Machine-learning estimates, not calculations

film of tetragonal Hf₃Te₂ (001) on hexagonal titanium (0001) by ML-predicted r2SCAN+rVV10 => work of separation 2.1 J m-2